Machine-learning estimates, not calculations

LaPd3(111) (Pm-3m) on a TaNi3(100) (Pmmn) substrate by estimated r2SCAN+rVV10 -> work of interfacial separation 3.42 J/m²
Fe(110) (Im-3m) on a SnTe(111) (Fm-3m) substrate by estimated r2SCAN+rVV10 (remark: this method failed a lab check: work of separation) -> work of interfacial separation 1.98 J/m²
IrO2(110) (P42/mnm) on an AuZn(100) (Pm-3m) substrate by estimated r2SCAN+rVV10 -> work of interfacial separation 3.27 J/m²
SrP(10-10) (P-62m) on a CaO2(001) (I4/mmm) substrate by estimated r2SCAN+rVV10 -> work of interfacial separation 1.94 J/m²
P63/mmc AgAlO2(11-20) on P63mc AlN(10-10) by estimated r2SCAN+rVV10 -> work of interfacial separation 2.45 J/m²
Ta2N(10-10) (P-31m) on an Al(111) (Fm-3m) substrate by estimated r2SCAN+rVV10 -> work of interfacial separation 3.14 J/m²
I4/mcm Ir3Si(001) on Pca21 HfO2(100) by estimated r2SCAN+rVV10 (remark: this method failed a lab check: work of separation) -> work of interfacial separation 1.91 J/m²
BaTiO3(11-20) (R3m) on an AgAlO2(10-10) (P63/mmc) substrate by estimated r2SCAN+rVV10 -> work of interfacial separation 0.8 J/m²
Re(10-10) (P63/mmc) on a La4Ti3O12(01-12) (R-3) substrate by estimated r2SCAN+rVV10 (remark: this method failed a lab check: work of separation) -> work of interfacial separation 1.7 J/m²
Fm-3m ZrN(100) on Pm-3m RbAu(110) by estimated r2SCAN+rVV10 (remark: this method failed a lab check: work of separation) -> work of interfacial separation 0.85 J/m²
Mo3Ge(100) (Pm-3n) on a CsHgF3(100) (Pm-3m) substrate by estimated r2SCAN+rVV10 (remark: this method failed a lab check: work of separation) -> work of interfacial separation 3.17 J/m²
Pbcn V2C(010) on Pm-3n V3Sb(110) by estimated r2SCAN+rVV10 -> work of interfacial separation 6.15 J/m²
Ti3InN(110) (Pm-3m) on a Zr(10-11) (P63/mmc) substrate by estimated r2SCAN+rVV10 -> work of interfacial separation 3.82 J/m²
BAs(110) (F-43m) on a ScNbO4(010) (P2/c) substrate by estimated r2SCAN+rVV10 -> work of interfacial separation 0.46 J/m²
Al(100) (Fm-3m) on a PbTiO3(100) (P4mm) substrate by estimated r2SCAN+rVV10 (remark: this method failed a lab check: work of separation) -> work of interfacial separation 1.61 J/m²
Nb3Au(100) (Pm-3n) on a Pd(100) (Fm-3m) substrate by estimated r2SCAN+rVV10 -> work of interfacial separation 4.86 J/m²
TiB(001) (Pnma) on a ZrTe(10-10) (P-6m2) substrate by estimated r2SCAN+rVV10 -> work of interfacial separation 1.56 J/m²
FePt(100) (P4/mmm) on a BiOF(001) (P4/nmm) substrate by estimated r2SCAN+rVV10 (remark: this method failed a lab check: work of separation) -> work of interfacial separation 0.91 J/m²
Ta2O5(100) (C2/c) on a Pb2O3(10-2) (P21/c) substrate by estimated r2SCAN+rVV10 -> work of interfacial separation 0.85 J/m²
Ti2AlC(0001) (P63/mmc) on a TaP(103) (I41md) substrate by estimated r2SCAN+rVV10 -> work of interfacial separation 4.25 J/m²
Ni3Ge(100) (Pm-3m) on a Gd2BiO2(101) (I4/mmm) substrate by estimated r2SCAN+rVV10 -> work of interfacial separation 2.21 J/m²
BeO(11-20) (P63mc) on a RuGa2(010) (Fddd) substrate by estimated r2SCAN+rVV10 -> work of interfacial separation 0.55 J/m²
Cmcm TaB(001) on Fm-3m PaN(100) by estimated r2SCAN+rVV10 -> work of interfacial separation 2.82 J/m²
TiN(100) (Fm-3m) on an Y2C3(100) (I-43d) substrate by estimated r2SCAN+rVV10 -> work of interfacial separation 1.59 J/m²
P-3m1 La2O3(01-11) on R-3m TlErS2(0001) by estimated r2SCAN+rVV10 -> work of interfacial separation 0.36 J/m²
HfGeO4(001) (I41/a) on a Ga2O3(10-11) (R-3c) substrate by estimated r2SCAN+rVV10 -> work of interfacial separation 1.93 J/m²
Mo2C(010) (Pbcn) on a LaZn(110) (Pm-3m) substrate by estimated r2SCAN+rVV10 -> work of interfacial separation 3.41 J/m²
Au2O3(010) (Fdd2) on a K2SO4(001) (Pnma) substrate by estimated r2SCAN+rVV10 -> work of interfacial separation 0.65 J/m²
Ca(111) (Fm-3m) on an YbSi2(10-11) (P6/mmm) substrate by estimated r2SCAN+rVV10 -> work of interfacial separation 1.47 J/m²
NbRh3(100) (Pm-3m) on a Mo3Si(110) (Pm-3n) substrate by estimated r2SCAN+rVV10 -> work of interfacial separation 5.09 J/m²
Mo(100) (Im-3m) on a MgTa2O6(100) (P42/mnm) substrate by estimated r2SCAN+rVV10 (remark: this method failed a lab check: work of separation) -> work of interfacial separation 2.04 J/m²
BaZnF4(110) (Cmc21) on a MgNb2O6(100) (Pbcn) substrate by estimated r2SCAN+rVV10 -> work of interfacial separation 1.42 J/m²